* C2O5F2 in P41212, (110) surface: ML-r2SCAN+rVV10 valence band maximum below the vacuum level 8.94 eV
* Ti4Ta2O13 (20-1) in C2/m: ML-r²SCAN valence band maximum below the vacuum level 7.63 eV
* RbMnSe (11-24) in P63/mmc: ML-r2SCAN+rVV10 valence band maximum below the vacuum level 2.95 eV
* Y8Cr7SbO24 (0001) in P-3: ML-r²SCAN valence band maximum below the vacuum level 4.07 eV
* HgZnSeS (110) in I212121: ML-r2SCAN+rVV10 valence band maximum below the vacuum level 5.93 eV
* SnTaO4 (100) in C2/c: ML-r²SCAN valence band maximum below the vacuum level 5.78 eV
* Ba4As2Se (100) in I-42d: ML-r2SCAN+rVV10 valence band maximum below the vacuum level 3.34 eV
* Sr2Nd2O5 (01-12) in R-3m: ML-r²SCAN (remark: 4f levels left out) valence band maximum below the vacuum level 4.14 eV
* Hf2SnO6 (10-11) in P-31m: ML-r2SCAN+rVV10 valence band maximum below the vacuum level 7.35 eV
* C7H5FO3 in P21/c, (10-1) surface: ML-r2SCAN+rVV10 valence band maximum below the vacuum level 5.91 eV
* K6Hf2ZrO9 (100) in Cmcm: ML-r2SCAN+rVV10 valence band maximum below the vacuum level 3.60 eV
* FeGaRh2O6 (011) in Pmma: ML-r2SCAN+U valence band maximum below the vacuum level 5.52 eV
* CaBPTe in Pmn21, (130) surface: ML-r2SCAN+rVV10 valence band maximum below the vacuum level 4.48 eV
* In2TeSe4 (100) in I4/m: ML-r2SCAN+rVV10 valence band maximum below the vacuum level 6.14 eV
* C18H11N3O2 (10-1) in P1: ML-r²SCAN valence band maximum below the vacuum level 5.35 eV
* ZnSbF5 (010) in C2/c: ML-r2SCAN+rVV10 valence band maximum below the vacuum level 7.77 eV
* HgSn(AsO4)2 (10-1) in C2/m: ML-r²SCAN valence band maximum below the vacuum level 8.09 eV
* CaB2GeN4 (102) in I-42m: ML-r²SCAN valence band maximum below the vacuum level 4.55 eV
* HfCr3B2Pb4Se3O24 (10-1) in P21/c: ML-r²SCAN valence band maximum below the vacuum level 5.80 eV
* yttrium chromate(VI) (Y2Cr3O12) in C222, (111) surface: ML-r²SCAN valence band maximum below the vacuum level 7.64 eV
* Ca3MgN2O (10-10) in P31m: ML-r2SCAN+rVV10 valence band maximum below the vacuum level 2.67 eV
* hafnyl sulfate (HfO(SO4)) in C2/c, (010) surface: ML-r2SCAN+rVV10 valence band maximum below the vacuum level 8.27 eV
* C15H10MnO7 (20-1) in C2/c: ML-r2SCAN+rVV10 valence band maximum below the vacuum level 4.62 eV
* BiOS (10-1) in P1: ML-r2SCAN+rVV10 valence band maximum below the vacuum level 4.87 eV
* SiSeS (10-11) in P3221: ML-r²SCAN valence band maximum below the vacuum level 6.10 eV
* Cs2TiI2Cl4 (100) in Cmm2: ML-r2SCAN+rVV10 valence band maximum below the vacuum level 5.80 eV
* Bi2VO4(PO4) in I-4m2, (100) surface: ML-r²SCAN valence band maximum below the vacuum level 7.46 eV
* Ba3Ca2MgTe6O18 (11-20) in P3m1: ML-r²SCAN valence band maximum below the vacuum level 5.67 eV
* Sr3Mg3AsP3 in P21/c, (100) surface: ML-r2SCAN+rVV10 valence band maximum below the vacuum level 3.50 eV
* Y7CoI12 (01-12) in R-3: ML-r2SCAN+rVV10 valence band maximum below the vacuum level 3.99 eV
* AlSnAsO4 in Pmc21, (001) surface: ML-r2SCAN+rVV10 valence band maximum below the vacuum level 5.32 eV
* magnesium monosulfide (MgS) in P6222, (10-12) surface: ML-r2SCAN+rVV10 valence band maximum below the vacuum level 5.87 eV